Machine-learning estimates, not calculations

Compound & Symmetry & System & Method & Remark & Result \\
\hline
HfO2 & P21/c & S migration by the interstitial mechanism, monoclinic, charge 0 & ML-predicted r2SCAN & - & activation energy for migration 1.7 eV \\
4H-SiC & P6$_3$mc & In-on-Si substitution adjacent to a vanadium-on-Si substitution & ML-estimated HSE & shallow levels aren't counted & E$_{CBM}$ - E(−2/−1) 0.56 eV \\